formula  space group  system  method  remark  result
Nd2MgO4  I4/mmm  neutral O vacancy, O-rich  ML-r2SCAN+U  -  defect formation energy 5.94 eV
GeSi3O8  P3221  H_i center  an ML model of the study of a defect (r2SCAN, against HSE06's band edges)  further charges may be stable  defect formation energy for a midgap Fermi level, minimized over the allowed atomic chemical potentials 1.28 eV
Ru/a-HfSiO4 interface, interfacial oxygen 7 nm⁻²  -  -  ML-r2SCAN  a learned potential made the glass  ideal work of separation with unrelaxed surfaces 0.91 J/m2
Mo3Mn on amorphous Al2O3  -  -  ML-r2SCAN  a learned potential made the glass; this method failed a lab check  metal gate effective work function 3.97 eV
Al2BiAs  I-42d  Mg_Al center  ML-r2SCAN+rVV10 with HSE06 band edges  further charges may be stable  acceptor ionization energy (0/1−) 0.05 eV
Cu3Au (111) deposited on Ga2O3 (100) (β-gallia type)  -  -  ML-r2SCAN+rVV10 with HSE06 band edges  -  electron injection barrier 0.70 eV
NaSb  P212121  -  ML-r2SCAN and r2SCAN+rVV10  -  ε_s 16.3
Pr5HfScGa3  I-4m2  -  ML-PBEsol  -  bulk modulus B 54 GPa